Approximate values from a learned model (not calculations)

When Cs₂LiYbBr₆ (Fm-3m) is calculated with ML-HSE06, the estimated bandgap is 2.46 eV.
We ran ML-HSE06 on Mg8Hg3PdS12 (P1) and found that its estimated bandgap is 1.61 eV.
We ran ML-HSE06 on Zr₈Sn₇HgSe₃S₂₁ (Pnma) and found that its estimated bandgap is 1.35 eV.
When RhCuIn₂Ge₂ (I-42d) is calculated with ML-HSE06, the estimated bandgap is 0.00 eV.
When MgZnV₂Se₆ (Cm) is calculated with ML-HSE06, the estimated bandgap is 0.53 eV.
We ran ML-HSE06 on MnSnS₄ (P2/m) and found that its estimated bandgap is 0.99 eV.
When Sn₅Te₄ (Cm) is calculated with ML-HSE06, the estimated bandgap is 0.00 eV.
When SrCu₄Ge₃O₉ (P-1) is calculated with ML-DD-r2SCANH with spin-orbit coupling, the estimated bandgap is 3.04 eV.
We ran ML-evGW0 on C₁₅H₁₀ClNOS₂ (P-1) and found that its estimated bandgap is 4.28 eV.
We ran ML-HSE06 on Ni2Cu3Zn4Ga (P4/mmm) and found that its estimated bandgap is 0.00 eV.
When Cs2AlRhI4Br4 (Pnma) is calculated with ML-HSE06, the estimated bandgap is 2.34 eV.
When Pr₂Ti₂O₅S₂ (I4/mmm) is calculated with ML-HSE06 (remark: 4f levels left out), the estimated bandgap is 1.92 eV.
We ran ML-HSE06 on K₁₀Co₄O₉ (P-1) and found that its estimated bandgap is 3.04 eV.
When NaIn(CO3)2 (R-3) is calculated with ML-evGW0, the estimated bandgap is 7.33 eV.
We ran ML-HSE06 on ZnSe2 (Pa-3) and found that its estimated bandgap is 1.64 eV.
We ran ML-HSE06 on Rb₃La₂BiSe₆ (C2/m) and found that its estimated bandgap is 3.25 eV.
When Ca₂Pd₃O₈ (R-3m) is calculated with ML-HSE06, the estimated bandgap is 2.58 eV.
When NaTl₃S₂ (Pmc2₁) is calculated with ML-GW (G0W0@r2SCAN), the estimated bandgap is 1.55 eV.
When Ga₂Ge₂S₇ (Imm2) is calculated with ML-HSE06, the estimated bandgap is 2.41 eV.
When Al₄(P₂O₇)₃ (P2₁2₁2) is calculated with ML-HSE06, the estimated bandgap is 7.54 eV.
When C8H10BaN2O7 (C2/c) is calculated with ML-HSE06, the estimated bandgap is 5.13 eV.
We ran ML-DD-RSH-CAM with spin-orbit coupling on TaS₃IN₂Cl₄ (Immm) and found that its estimated bandgap is 2.93 eV.
We ran ML-HSE06 on Li₂BiTe₃ (P-1) and found that its estimated bandgap is 0.90 eV.
When V6CoTe2I7Cl6 (C2/c) is calculated with ML-HSE06, the estimated bandgap is 1.30 eV.